A fitted model's guesses (not calculations):

ML-r2SCAN+rVV10 run on HgSiF6 (R-3, No. 148) (remark: without LO-TO splitting) finished: highest optical phonon frequency at Γ = 745 cm⁻¹